Estimated by a model fitted to DFT

4H-SiC, N_C-V_C pair [+3] by ML-predicted HSE06 => hopping barrier for long-range diffusion 4.25 eV